This document contains no calculations or measurements, only machine-learned estimates of what each named method would give. Some random noise has been added.

Entry for interstitial Co paired with a Nb substitutional in α-Ge: ML-HSE06 hybrid DFT pair binding energy for neutral pair from neutral constituents (positive if bound) = 1.42 eV.
Using ML-HSE06 hybrid DFT, we find that the binding energy E_b (neutral pair from neutral constituents, isolated defects minus complex) for the carbon-antimony pair (C_i–Sb_As) in CuAu-type In0.5Ga0.5As (compositionally ordered alloy) is 0.6 eV.
In the ML-HSE06 hybrid DFT description of Cr at an interstitial site trapped by the dopant-decorated vacancy Ge2V in diamond cubic Si (remark: all defects neutral), the interstitial trapping energy is 3.26 eV.
In ML-r2SCAN meta-GGA, the segregation energy (best interface site versus semiconductor bulk, negative values favour pile-up) associated with Be at a site normally held by Si at the interface of Mo₂C on Si(110) (remark: an idealized interface) is -1.63 eV.
Turning to Na at an interstitial site held at a single BiV defect in diamond cubic Si (Fd-3m, No. 227) (remark: all defects neutral), the ML-HSE06 hybrid DFT interstitial-to-cluster binding energy amounts to 1.6 eV.
Q: What is the ML-HSE06 hybrid DFT pairing energy (positive means attraction) for neutral defects for the Se_As–Mo_i pair in cubic boron arsenide? A: about 0.4 eV.
Entry for the S interstitial at an interface site in the Sc₃Si₅/Si(100) stack (remark: an idealized interface): ML-r2SCAN meta-GGA segregation energy per atom (most stable interface position minus a position inside the semiconductor) = -1.9 eV.
Based on ML-r²SCAN+rVV10, the separation energy per unit area (after relaxation, impurity kept on the side that minimizes the energy) for Rh(111) deposited over 1.4e15 Cl atoms per square centimetre on Ti-terminated Ti₃SiC₂(0001) (312 MAX structure) (remark: this method has passed no lab check, and failed one on pairs that react) is estimated at about 1.07 J/m2.
Method: ML-r2SCAN meta-GGA; property: bulk-to-interface segregation energy; structure: the Ag interstitial at the boundary between Si(110) and a film of Sr (fcc) (remark: an idealized interface); value: -3.35 eV.
What does ML-HSE06 hybrid DFT give for the E_b (energy released on pairing) for neutral pair from neutral constituents of the F_O–Si_O pair in tetragonal GeO2? 0.9 eV.
Modelling the Al_Ge substitutional defect at the La (fcc)/Ge(100) interface (remark: an idealized interface) with ML-r2SCAN meta-GGA, one finds that the interfacial segregation energy is -0.8 eV.
Within ML-r2SCAN meta-GGA, the work of adhesion (energy per area to part the interface into relaxed surfaces, leaving the impurity where the energy is lower) for the Pb(111)/Si-terminated RuSi(111) (caesium chloride structure) stack with 7.8 C atoms per square nanometre between the layers (remark: not checked against measurements) comes to about 0.86 J/m2.
We consider Sb occupying one Si site at the Si(100) face beneath a layer of amorphous Y₀.₈Sr₀.₂O₁.₄ (remark: an idealized interface; a learned potential made the glass), for which the ML-r2SCAN meta-GGA dopant segregation energy (best interface site relative to the semiconductor interior, negative if the interface is preferred) is 0.0 eV.
The ML-r2SCAN meta-GGA functional places the minimum segregation energy (interface minus semiconductor interior, at the most favourable site) for the Na_i defect at an interface site in the Y₂In (relaxed from COD 1539401)/SiGe(100) stack (remark: an idealized interface) at about -0.3 eV.
For Mn on Ge's site next to interstitial Cu in diamond-cubic Ge (Fd-3m), the binding energy (positive if they attract) (between neutral defects) at the ML-HSE06 hybrid DFT level of theory is 1.4 eV.
We report the ML-r2SCAN meta-GGA work of separation (relaxed, with the impurity staying on whichever surface gives the lower energy) for an overlayer of In(101) on HfN(001) (rock salt structure) with a sheet density of 4.5e14 Mn atoms per cm² at the buried interface (remark: not checked against measurements) as 2.00 J/m2.
